Surrogate-model predictions

Calculations on Br on O's site next to interstitial O in monoclinic HfO2 (P21/c) with estimated HSE06 hybrid DFT (remark: shallow levels aren't counted) yield a transition level below conduction band (+3/+1) of 4.75 eV.